ML estimates for known or invented materials (not calculations).

crystal  theory  remark  electron injection barrier [eV]
Ge₂Ta₂O₇/4H-SiC interface  ML-r2SCAN with hybrid band edges  a learned potential made the glass; this method failed a lab check  0.54
Hf₀.₈P₀.₂O₂.₁/monolayer WS₂ interface  ML-r2SCAN with hybrid band edges  a learned potential made the glass; this method failed a lab check  1.98
Zr₀.₈Y₀.₂O₁.₉/SiGe interface  ML-r2SCAN with hybrid band edges  a learned potential made the glass; this method failed a lab check  1.64
amorphous Mg1O0.86N0.1 on InP  ML-r2SCAN with hybrid band edges  a learned potential made the glass; this method failed a lab check  1.60
Si₀.₂Sn₀.₈O₂/InP interface  ML-r2SCAN with hybrid band edges  a learned potential made the glass; this method failed a lab check  -0.15
amorphous Al0.9Nb0.1O1.6 on Si  ML-r2SCAN with hybrid band edges  a learned potential made the glass; this method failed a lab check  1.20
Sc₀.₈Nb₀.₂O₁.₇/monolayer MoS₂ interface  ML-r2SCAN with hybrid band edges  a learned potential made the glass; this method failed a lab check  2.00
Zn₀.₉Pr₀.₁O₁.₀₅/4H-SiC interface  ML-r2SCAN with hybrid band edges  a learned potential made the glass; this method failed a lab check; 4f levels left out  -1.72